Rough figures, taken from calculations and perturbed at random

Task: estimate the approximate DFT-HSE06 result for a F interstitial defect complexed with a Li-for-Zn substitution in Ga1 In1 O4 Zn1 (P2/m) (long-range-ordered alloy) (remark: Li_Zn–F_i can rearrange into a lower defect).
Answer: E(-2/-1) - E_VBM 1.4 eV

Task: estimate the approximate DFT-HSE06 result for a H interstitial defect complexed with a Hf-for-Al substitution in α-Al₂O₃.
Answer: E(-2/-1) - E_VBM 7.98 eV

Q: What does approximate DFT-HSE06 give for a P-for-Si substitution complexed with a La-for-Hf substitution in Hf1 O4 Si1 (I4₁/amd)?
A: The E(0/+1) - E_VBM is 0.29 eV.

Task: estimate the approximate DFT-HSE06 result for a Zn-site vacancy complexed with an Ag-for-Zn substitution in O1 Zn1.
Answer: E(-3/-2) - E_VBM 2.45 eV

Q: What does approximate DFT-HSE06 give for a Zn-for-Al substitution complexed with a Be-for-Al substitution in Al1 N1?
A: The E(-2/-1) - E_VBM is 1.97 eV.

Q: What does approximate DFT-HSE06 give for S on C's site in 4H-SiC (P63mc)?
A: The E(+1/+2) - E_VBM is 2.71 eV.

Q: What does approximate DFT-HSE06 give for a H interstitial defect complexed with an As-for-Ge substitution in rutile GeO₂ (P4₂/mnm)?
A: The E(0/+2) - E_VBM is 2.96 eV.

Q: What does approximate DFT-HSE06 give for Be on B's site next to a vacancy of B in BN (F-43m) (remark: Be_B–v_B can rearrange into a lower defect)?
A: The E(-2/-1) - E_VBM is 2.86 eV.

Task: estimate the approximate DFT-HSE06 result for a Mg-for-Al substitution in rhombohedral LaAlO₃.
Answer: E(0/+1) - E_VBM -0.74 eV

Task: estimate the approximate DFT-HSE06 result for a F interstitial defect complexed with a Mg-for-Hf substitution in monoclinic HfO₂ (remark: Mg_Hf–F_i(-1) can rearrange into a lower defect; Mg_Hf–F_i can rearrange into a lower defect).
Answer: E(-3/-1) - E_VBM 1.93 eV

Q: What does approximate DFT-HSE06 give for a Ta-for-Sn substitution complexed with a Ga-for-Sn substitution in rutile SnO₂?
A: The E(0/+1) - E_VBM is 0.3 eV.

Q: What does approximate DFT-HSE06 give for a S-for-P substitution complexed with an O-for-P substitution in In1 P1 (remark: the host may rearrange around O_P–S_P(0))?
A: The E(0/+2) - E_VBM is 0.62 eV.

Q: What does approximate DFT-HSE06 give for P on Si's site next to a vacancy of Si in ZrSiO4 (I41/amd) (remark: the host may rearrange around P_Si–v_Si(+2); P_Si–v_Si(+1) can rearrange into a lower defect; the host may rearrange around P_Si–v_Si(+1); P_Si–v_Si can rearrange into a lower defect; a lower state of P_Si–v_Si(+2) may be missing)?
A: The E(+1/+2) - E_VBM is 1.36 eV.

Q: What does approximate DFT-HSE06 give for a H interstitial defect complexed with a W-for-Hf substitution in ordered Hf₀.₅Zr₀.₅O₂ (Pc) (long-range-ordered alloy) (remark: some electrons of W_Hf–H_i(-3) may be the host's own)?
A: The E(-3/-2) - E_VBM is 5.08 eV.

Task: estimate the approximate DFT-HSE06 result for a Li interstitial defect complexed with a Fe-for-Ga substitution in monoclinic Ga₂O₃.
Answer: E(0/+1) - E_VBM 3.29 eV

Task: estimate the approximate DFT-HSE06 result for a Ta-for-Zr substitution complexed with a Mg-for-Zr substitution in monoclinic ZrO₂.
Answer: E(-2/-1) - E_VBM 5.11 eV

Q: What does approximate DFT-HSE06 give for a Ga-site vacancy complexed with a Zn-for-Ga substitution in Ga1 P1 (remark: Zn_Ga–v_Ga(0) can rearrange into a lower defect; the host may rearrange around Zn_Ga–v_Ga(0); Zn_Ga–v_Ga(-1) can rearrange into a lower defect; the host may rearrange around Zn_Ga–v_Ga(-1); Zn_Ga–v_Ga can rearrange into a lower defect)?
A: The E(-1/0) - E_VBM is 0.65 eV.

Q: What does approximate DFT-HSE06 give for a Zn-for-Ga substitution complexed with a Cu-for-Ga substitution in As1 Ga1?
A: The E(-1/0) - E_VBM is 0.08 eV.

Q: What does approximate DFT-HSE06 give for As on N's site next to Cd on Ga's site in wurtzite GaN (P63mc) (remark: As_N–Cd_Ga(+3) can rearrange into a lower defect; As_N–Cd_Ga can rearrange into a lower defect)?
A: The E(+1/+3) - E_VBM is 0.26 eV.